# Neural-network predictions for possibly hypothetical materials

[ML-r2SCAN with HSE06 band edges] Pb4Zr3TiO12 (PZT 75/25) (P1), gadolinium on the lead site (Gd(Pb)) (remark: further charges may be stable; 4f levels left out): ε(1+/0) − Ev = 3.2 eV
[ML-DD-RSH-CAM] Ba2TbVInRuO9 (C2), native indium interstitial (In(i)) (remark: further charges may be stable; 4f levels left out): ε(1+/0) − Ev = 2.3 eV
[ML-r2SCAN+rVV10 with HSE06 band edges] K4Th2Sb3Cl21 (P-1), sulfur on the antimony site (S(Sb)) (remark: further charges may be stable): ε(1+/0) − Ev = 1.6 eV
[ML-r2SCAN+rVV10 with HSE06 band edges] C9H11NO3S (P21/m), vacancy on the sulfur sublattice (V(S)) (remark: further charges may be stable): ε(1+/0) − Ev = 0.7 eV
[ML-HSE06 hybrid DFT] ScGa3O6 (R3), native oxygen interstitial (O(i)) (remark: further charges may be stable): ε(1+/0) − Ev = 1.2 eV
[ML-HSE06 hybrid DFT] Cd8S7Se (F-43m), selenium-on-cadmium antisite defect (Se(Cd)) (remark: further charges may be stable): ε(1+/0) − Ev = 0.7 eV
[ML-DD-RSH-CAM] ZrTiVO6 (P21/c), zirconium-on-vanadium antisite defect (Zr(V)) (remark: further charges may be stable): ε(1+/0) − Ev = 1.1 eV
[ML-HSE06 hybrid DFT] SiC (P63mc), B on C's site (remark: further charges may be stable): ε(1+/0) − Ev = 0.1 eV
[ML-r2SCAN with HSE06 band edges] SrMgSbF (P4/nmm), oxygen on the antimony site (O(Sb)) (remark: further charges may be stable): ε(1+/0) − Ev = 1.6 eV
[ML-HSE06 hybrid DFT] FrBr (francium bromide) (Fm-3m), vacancy on the bromine sublattice (V(Br)) (remark: further charges may be stable): ε(1+/0) − Ev = 4.0 eV
[ML-r2SCAN with HSE06 band edges] MgSiS3 (P-1), interstitial S (remark: further charges may be stable): ε(1+/0) − Ev = 0.7 eV
[ML-r2SCAN with HSE06 band edges] Ba2GeO4 (barium orthogermanate) (P21/c), nitrogen on the oxygen site (N(O)) (remark: further charges may be stable): ε(1+/0) − Ev = 2.1 eV
[ML-r2SCAN with HSE06 band edges] Li2Pt(IO3)6 (P3), interstitial Sc (remark: further charges may be stable): ε(1+/0) − Ev = 2.4 eV
[ML-r2SCAN with HSE06 band edges] Li2GaAlS4 (Pnma), Rh on Al's site (remark: further charges may be stable): ε(1+/0) − Ev = 1.2 eV
[ML-HSE06 hybrid DFT] BaMnGeO4 (Pnma), interstitial hydrogen (H(i)) (remark: further charges may be stable): ε(1+/0) − Ev = 2.8 eV
[ML-r2SCAN with HSE06 band edges] Na2SrZnAs2 (Pmc21), Na vacancy (remark: further charges may be stable): ε(1+/0) − Ev = 0.0 eV
[ML-HSE06 hybrid DFT] Ho2OS2 (R-3), Zr on Ho's site (remark: further charges may be stable; 4f levels left out): ε(1+/0) − Ev = 3.0 eV
[ML-r2SCAN+rVV10 with HSE06 band edges] Cu2GeSnTeSe3 (Cm), magnesium on the copper site (Mg(Cu)) (remark: further charges may be stable): ε(1+/0) − Ev = 0.4 eV
[ML-HSE06 hybrid DFT] Rb2Sc2USe6 (C2/c), interstitial hydrogen (H(i)) (remark: further charges may be stable): ε(1+/0) − Ev = 1.1 eV
[ML-HSE06 hybrid DFT] MgB2C2 (Cmce), tin on the carbon site (Sn(C)) (remark: further charges may be stable): ε(1+/0) − Ev = 0.7 eV
[ML-HSE06 hybrid DFT] GaAs (gallium arsenide) (F-43m), vacancy on the gallium sublattice (V(Ga)) (remark: further charges may be stable): ε(1+/0) − Ev = 0.3 eV
[ML-DD-RSH-CAM] SnSi3O8 (Immm), native silicon interstitial (Si(i)) (remark: further charges may be stable): ε(1+/0) − Ev = 5.5 eV
[ML-DD-RSH-CAM] Na4MgAl2CdF14 (C2/c), vacancy on the fluorine sublattice (V(F)) (remark: further charges may be stable): ε(1+/0) − Ev = 9.0 eV
[ML-HSE06 hybrid DFT] YVO4 (Cmcm), F on O's site (remark: further charges may be stable): ε(1+/0) − Ev = 3.2 eV
[ML-r2SCAN with HSE06 band edges] Rb2BaCdSb2 (Pmc21), native cadmium interstitial (Cd(i)) (remark: further charges may be stable): ε(1+/0) − Ev = 0.7 eV
[ML-HSE06 hybrid DFT] SrCaSi (Pnma), P on Si's site (remark: further charges may be stable): ε(1+/0) − Ev = 0.9 eV
[ML-DD-RSH-CAM] Al4B8Sb5As7 (P-43m), antimony-on-boron antisite defect (Sb(B)) (remark: further charges may be stable): ε(1+/0) − Ev = 1.0 eV
[ML-r2SCAN+rVV10 with HSE06 band edges] CaHg3Se4 (P-43m), fluorine on the selenium site (F(Se)) (remark: further charges may be stable): ε(1+/0) − Ev = 0.9 eV
[ML-DD-RSH-CAM] AgMg2InSe4 (I-42m), Rh on Mg's site (remark: further charges may be stable): ε(1+/0) − Ev = 1.3 eV
[ML-r2SCAN with HSE06 band edges] YAg3PdO4 (R-3), interstitial O (remark: further charges may be stable): ε(1+/0) − Ev = 0.6 eV
[ML-r2SCAN with HSE06 band edges] Mg15HgC8 (F-43m), C vacancy (remark: further charges may be stable): ε(1+/0) − Ev = 1.2 eV
[ML-r2SCAN with HSE06 band edges] CdGa4As4Se (R3m), selenium-on-arsenic antisite defect (Se(As)) (remark: further charges may be stable): ε(1+/0) − Ev = 1.1 eV